Task: estimate the ML-DFT (r2SCAN) result for amorphous Pb55Mo45 oxide (remark: a learned potential made the glass).
Answer: static relative permittivity ε_r 19.0

Task: estimate the ML-r2SCAN+rVV10 result for K2WO2S2 (C2/c).
Answer: m_e* 1.73 mₑ

Q: What does ML-r2SCAN+rVV10 with HSE06 band edges give for C2/m MgMoO4(110) on R-3 SbI3(0001)?
A: The barrier height for holes going from MgMoO4 to SbI3 is -1.69 eV.

Q: What does ML-DFT (r2SCAN) give for amorphous Ge27As21Si33Te19 (remark: a learned potential made the glass)?
A: The static relative permittivity ε_r is 18.1.

Q: What does ML-r2SCAN+rVV10 give for Fm-3m Li2Te(110) on Pm-3m BaSnO3(110) (remark: this method failed a lab check)?
A: The work of separation is 1.33 J m⁻².

Task: estimate the ML-DFT (r2SCAN) result for Sr at infinite dilution in elemental iron (No. 229).
Answer: solution energy relative to the elemental solute 5.03 eV

Task: estimate the ML-r2SCAN+rVV10 result for double-layer Hf2SbS2 (remark: this method failed a lab check).
Answer: work of separation 0.376 J m⁻²

Q: What does ML-r2SCAN+rVV10 with HSE06 band edges give for a lanthanum vacancy defect (Vac_La) in Tl3LaY2Se6 (No. 12) (remark: further charges may be stable)?
A: The charge-state transition level (0/−) referenced to the VBM is 0.00 eV.